Surrogate-model predictions

Calculations on Pd₃Sn(111) (Pm3̄m) on top of Ta₂GaC(0001) (P6₃/mmc) with ML-r2SCAN+rVV10 yield a work of separation of 4.27 J/m2.

With ML-r2SCAN+rVV10, we obtain for P42/mnm MoO2(100) on Pnma IrGe(001) a work of separation of 1.14 J/m2.

Calculations on Pnma CuSbS2(001) on R-3m Ge4As2Te7(0001) with ML-r2SCAN+rVV10 yield a work of separation of 0.36 J/m2.

Calculations on Pm-3m VIr3(111) on R-3c InBO3(10-11) with ML-r2SCAN+rVV10 (remark: this method failed a lab check: work of separation) yield a work of separation of 1.5 J/m2.

With ML-r2SCAN+rVV10, we obtain for PtS₂(0001) (P3̄m1) on top of AgAlTe₂(101) (I4̄2d) a work of separation of 0.26 J/m2.

With ML-r2SCAN+rVV10, we obtain for CuAl₂(101) (I4/mcm) on top of Ca₄Bi₂O(001) (I4/mmm) (remark: this method failed a lab check: work of separation) a work of separation of 0.97 J/m2.

With ML-r2SCAN+rVV10, we obtain for Ta₂Ni(101) (I4/mcm) on top of Pt(111) (Fm3̄m) a work of separation of 5.87 J/m2.

With ML-r2SCAN+rVV10, we obtain for Li(111) (Im3̄m) on top of SnNb₂O₆(001) (C2/c) (remark: this method failed a lab check: work of separation) a work of separation of 1.79 J/m2.

With ML-r2SCAN+rVV10, we obtain for W(111) (Im3̄m) on top of Bi₂In₄S₉(001) (P2₁/m) (remark: this method failed a lab check: work of separation) a work of separation of 2.73 J/m2.

Calculations on Fm-3m ScN(100) on Fd-3m Si(100) with ML-r2SCAN+rVV10 yield a work of separation of 1.24 J/m2.

With ML-r2SCAN+rVV10, we obtain for Fm-3m ThGe(100) on I4/mmm MoSi2(001) a work of separation of 2.21 J/m2.

Calculations on CaCd₂P₂(101̄1) (P3̄m1) on top of Y₆WO₁₂(112̄0) (R3̄) with ML-r2SCAN+rVV10 yield a work of separation of 0.91 J/m2.